formula; space group; theory; birefringence in the long-wavelength limit
Br2Li2S3Sb8; Pbcm; ML-r2SCAN+rVV10 shifted to the HSE06 gap; 0.266
GeLa3NaS7; P63; ML-r2SCAN shifted to the HSE06 gap; 0.0130